# Surrogate-model predictions for known or invented materials (not simulated directly)

Task: estimate the ML-r2SCAN result for the (100) surface plane of monoclinic Na2La2PaSe6 (No. 12).
Answer: surface energy 0.39 J/m2

Q: What does ML-r2SCAN give for La2O2(CO3) (Cmcm)?
A: The electronic permittivity by r2SCAN is 3.64.

Q: What does ML-r²SCAN+rVV10 with HSE06 band edges give for Ag(001) deposited on YF3(111)?
A: The electron barrier is 4.05 eV.

Q: What does ML-r2SCAN give for Ru3Hf/a-HfO2, interfacial oxygen 4.5 nm⁻² (remark: a learned potential made the glass; this method failed a lab check)?
A: The effective work function is 4.44 eV.

Q: What does ML-r²SCAN+rVV10 give for monoclinic C12H19N3O5 (No. 5)?
A: The formation energy is -0.36 eV/atom.

Q: What does ML-r²SCAN+U+rVV10 give for orthorhombic TcBr3Cl (No. 47)?
A: The hole mass is 3.3 m_e.

Q: What does ML-HSE06 give for TiGa6MoO12 (R3)?
A: The predicted band gap is 1.78 eV.

Q: What does ML-r²SCAN+rVV10 give for monoclinic C5H4O2S3 (No. 14)?
A: The bulk modulus is 13.0 GPa.

Task: estimate the ML-r²SCAN+rVV10 with HSE06 band edges result for monolayer ZrS2 on RuAl(110) (remark: this method failed a lab check).
Answer: electron barrier 0.57 eV

Task: estimate the ML-r2SCAN result for the (013) surface of NaAlB14 (Imma) (from the bulk band edges).
Answer: ionization potential 4.93 eV

Task: estimate the ML-HSE06 + spin-orbit coupling result for the junction between GaAs0.875P0.125 and Ge0.9375Sn0.0625 on a (110) Si0.375Ge0.625 substrate (remark: this method failed a lab check).
Answer: hole barrier from the first layer into the second -0.82 eV

Q: What does ML-r2SCAN give for amorphous AlLaSiOx (Al:La:Si = 44:44:12) (remark: a learned potential made the glass)?
A: The formation energy is -3.39 eV/atom.

Task: estimate the ML-r²SCAN+rVV10 result for monoclinic La3Y2Cu5Se5S5 (No. 5).
Answer: mean linear thermal expansion at 300 K 12.5 ppm/K

Q: What does ML-r²SCAN+rVV10 give for amorphous Ge7Sb11Se82 (remark: a learned potential made the glass)?
A: The Young's modulus is 14.1 GPa.

Q: What does ML-r2SCAN give for monoclinic La6IrTe5 (No. 12)?
A: The predicted band gap is 0.00 eV.

Task: estimate the ML-r²SCAN+rVV10 result for orthorhombic HfSiSb14Se22 (No. 44) (remark: without LO-TO splitting).
Answer: highest zone-center phonon 330 cm-1

Q: What does ML-r²SCAN+rVV10 give for rhombohedral ZnSnF6(01-12) deposited on cubic HfN(100) (remark: this method failed a lab check)?
A: The work of separation is 2.81 J/m².

Task: estimate the ML-r2SCAN result for orthorhombic Fr5ReO6 (No. 60).
Answer: hole mass 7.3 m_e

Task: estimate the ML-r2SCAN result for orthorhombic La2RhZn3 (No. 25).
Answer: bulk modulus 68 GPa

Task: estimate the ML-r2SCAN result for the (001) surface plane of tetragonal ZnCoSe2 (No. 115).
Answer: ionization potential 5.39 eV

Q: What does ML-r2SCAN give for orthorhombic Ba(OCBr)I (No. 62) (remark: without LO-TO splitting)?
A: The highest zone-center phonon is 2017 cm-1.

Task: estimate the ML-r²SCAN+rVV10 with HSE06 band edges result for trigonal Sm2O2Se(01-11) with an orthorhombic HfSi(001) overlayer (remark: this method failed a lab check; 4f levels left out).
Answer: electron barrier 0.91 eV

Task: estimate the ML-r2SCAN result for the (001) surface plane of tetragonal Ba2TiO4 (No. 139) (from the bulk band edges).
Answer: ionization potential 3.32 eV

Q: What does ML-r²SCAN+rVV10 with HSE06 band edges give for a H vacancy defect in monoclinic Ge(OH)Cl (No. 12) (under the most favorable growth conditions for the defect) (remark: further charges may be stable)?
A: The formation energy with Fermi level in mid gap is 0.36 eV.